Rough figures, taken from calculations and perturbed at random

When N on O's site next to Ti on Hf's site in HfO2 (Pca21) is calculated with approximate hybrid DFT (HSE06), the transition level below conduction band (+1/-1) is 3.92 eV.

When In on Ge's site next to a vacancy of Ge in diamond-cubic Ge (Fd-3m) is calculated with approximate hybrid DFT (HSE06), the transition level below conduction band (-2/-3) is 0.2 eV.